Values estimated by a neural network:

Formula, Symmetry, System, Method, Remark, Result
CaZr on amorphous HfO2, -, -, ML-DFT (r2SCAN), a learned potential made the glass, unrelaxed interfacial separation energy per unit area 3.03 J m⁻²
orthorhombic Cu₃Sn(100) grown on monoclinic HgCdO₂(111̄), -, -, ML-r2SCAN+rVV10, this method failed a lab check, work per unit area to separate the interface into two free surfaces 1.15 J m⁻²
Rb₂Li(H₂P₂O₇)₂·2H₂O, "P1̄, #2", "(001) surface plane, from the bulk band edges", ML-DFT (r2SCAN), -, ionization potential 7.42 eV
La₂₈.₉Al₈.₃Hf₂.₄O₆₀.₅ glass, -, -, ML-r2SCAN+rVV10, a learned potential made the glass, Young's modulus 87 GPa
AgF₆InRb₂, "P2₁/c, #14", -, ML-DFT (r2SCAN), -, shear modulus of elasticity 12.5 GPa
AlMnPdPt, "I4̄m2, #119", -, ML-DFT (r2SCAN), -, shear modulus of elasticity 60 GPa
Ba₃FeMo₂O₉, "P4/mmm, #123", -, "ML-r2SCAN, quasi-harmonic to first order", -, r2SCAN-calculated average linear thermal expansivity at room temperature 10.5 ×10⁻⁶ K⁻¹
AgInS₄Sn, "P4₁22, #91", -, ML-DFT (r2SCAN), -, electron band mass 0.173 m₀
cubic Lu₂O₃(100) contacted by cubic Au(100), -, -, ML-r2SCAN+rVV10 with HSE06 band edges, this method failed a lab check, n-SBH 3.15 eV
Bi₂Mn₂O₇, "Fd3̄m, #227", "O vacancy migration, ion charge: -2, path: the easiest", ML-r2SCAN+U on a learned potential's paths, -, migration energy ΔEm 0.88 eV
InO₄Sb, "I4mm, #107", (100) surface plane, ML-r2SCAN+rVV10, -, ionization potential 7.70 eV
CaGe₂MgO₆, "C2/c, #15", (001) surface plane, ML-DFT (r2SCAN), -, ionization potential 6.63 eV
AgAsS₂, "R3̄m, #166", -, ML-r2SCAN+rVV10, -, formation energy -0.07 eV/atom
amorphous Al38Ti27Hf18Lu17 oxide, -, -, ML-DFT (r2SCAN), a learned potential made the glass, zero-frequency dielectric constant 15.9
RuV, "P4/mmm, #123", (110) surface plane, ML-DFT (r2SCAN), -, vacuum work function 4.56 eV
K2La3Ga22Pd3Pt2, R3m, -, ML-DFT (r2SCAN), -, electrical resistivity at 300 K 45.8 μΩ·cm
GaTi4SbO12, Cc, at 300 K, ML-DFT (r2SCAN), -, κL (isotopically pure) 4.3 W/mK
CdZnP4, Cc, -, ML-DFT (r2SCAN), -, shear modulus of elasticity 38.0 GPa
V, Im-3m, dilute Hf solute, ML-DFT (r2SCAN), -, heat of solution ΔH_sol from the pure element 0.93 eV
LiNa₂P, "P6₃/mmc, #194", (202̄1) surface plane, ML-DFT (r2SCAN), -, ionization potential 2.63 eV
Ba3UO6, P21/c, -, ML-r2SCAN+U, -, shear modulus of elasticity 30.9 GPa
"junction between Zn₀.₁₈₇₅Cd₀.₈₁₂₅Se and InP, coherently strained to (001)-oriented GaAs", -, -, ML-HSE06 + SOC, this method failed a lab check, band offset VBM(first layer) − VBM(second layer) -0.30 eV
I4/mmm SrGa4(112) on I4/mmm Ca4P2O(001), -, -, ML-r2SCAN+rVV10 with HSE06 band edges, this method failed a lab check, n-SBH 0.59 eV
Ba0.5Sr0.5TiO3/KTaO3 on SrGeO3(001), -, -, an ML model of a dielectric-dependent hybrid + SOC, this method failed a lab check, band offset CBM(second layer) − CBM(first layer) -0.06 eV
orthorhombic Ag₂BaSnS₄(010) grown on tetragonal Ba₃In₂O₆(001), -, -, ML-r2SCAN+rVV10 with HSE06 band edges, -, band offset VBM(film) − VBM(substrate) 1.19 eV
Zn2SnSiAs4, I-4, Mn on Sn's site, ML-hybrid DFT (HSE06), further charges may be stable, (0/1-) level relative to the valence band maximum 0.19 eV
ScGa3, P63/mmc, -, ML-DFT (r2SCAN), -, shear modulus of elasticity 42.7 GPa
Sn₁₂.₉In₁₂.₅Zn₇.₂Ti₅.₃O₆₂.₂ glass, -, -, ML-r2SCAN with HSE06's shift, a learned potential made the glass; this method failed a lab check, estimated optical band gap (Tauc) 2.77 eV
Co₅Ge₃Ti₃, "Imm2, #44", (001) surface plane, an ML model of the study of adsorption in HSE06+D4 (starting from r2SCAN's structures), -, HSE06-D4 Ead of H -0.98 eV
"Si(110)/ErPt₂ interface, with As segregated at the interface", -, -, ML-DFT (r2SCAN), -, areal energy density of the interface 0.08 J m⁻²
C₂₈H₄₀N₂, "P1̄, #2", "(001) surface plane, from the bulk band edges", ML-DFT (r2SCAN), -, ionization potential 4.27 eV
Mg₂O₁₂Pb₂TlV₃, "I4₁/acd, #142", -, ML-r2SCAN+U, -, shear modulus of elasticity 45.4 GPa